Machine-learning estimates for possibly hypothetical materials (not first-principles results):

Crystal & Symmetry & System & Method & Remark & Result \\
\hline
Co$_{6}$Mo$_{2}$O$_{15}$Sr$_{2}$ & Pm & - & ML-r2SCAN+U & - & valence-band hole effective mass 9.2 m₀ \\
LaSSe & P4/nmm & - & ML-r2SCAN+rVV10 & - & estimated band-gap energy 0.00 eV \\
GaRh$_{3}$Ta$_{2}$ & Pmm2 & - & ML-r2SCAN & - & plasma frequency ω$_{p}$ 4.52 eV \\
BiCa$_{2}$O$_{6}$Ta & Cmc2$_{1}$ & - & ML-r2SCAN & - & high-frequency relative permittivity 3.75 \\
amorphous Hf52Cu36Mg12 oxide & - & - & ML-r2SCAN+rVV10 & a learned potential made the glass & formation energy E$_{f}$ -2.97 eV per atom \\
fcc Al(111)/tetragonal BaS$_{3}$(001) & - & - & ML-r2SCAN+rVV10 with HSE06 band edges & this method failed a lab check & φ$_{Bn}$ 0.91 eV \\
AcAlN2 & P21/c & - & ML-HSE06 & without LO-TO splitting & ω$_{max}$(Γ) 797 cm-1 \\
tin carbide & F$\bar{4}$3m & Ti-on-Sn substitution (TiSn), in the growth that favours it most & ML-r2SCAN with HSE06 band edges & further charges may be stable & formation energy with the Fermi level at midgap 1.49 eV \\